Surrogate-model predictions

Within estimated r2SCAN+rVV10, I-42d CuGaS2(110)/P21/m ZrSe3(001) is found to have an interfacial work of separation of 0.4 J m-2.

Within estimated r2SCAN+rVV10, P4/mmm BaNb4O6(001)/Pm-3m SrHg(100) is found to have an interfacial work of separation of 1.5 J m-2.

Fm-3m PtIn2(111)/P4/mbm Hf3Ge2(111) was studied in estimated r2SCAN+rVV10, where its interfacial work of separation equals 2.5 J m-2.

Within estimated r2SCAN+rVV10, Pm-3m FeRh(100)/F-43m GaN(100) (remark: this method failed a lab check: work of separation) is found to have an interfacial work of separation of 4.1 J m-2.

Within estimated r2SCAN+rVV10, P63/mmc Ti(0001)/P63/m Ba4Ta2O9(0001) (remark: this method failed a lab check: work of separation) is found to have an interfacial work of separation of 0.5 J m-2.

Within estimated r2SCAN+rVV10, Pm-3m ScAl3(111) on Cmcm LaRh(001) is found to have an interfacial work of separation of 2.3 J m-2.

F-43m NdPdBi(100)/I-42d SiO2(001) was studied in estimated r2SCAN+rVV10, where its interfacial work of separation equals 2 J m-2.

I-42d CuAlTe2(001)/I-42m Cu2CdGeTe4(001) was studied in estimated r2SCAN+rVV10, where its interfacial work of separation equals 0.6 J m-2.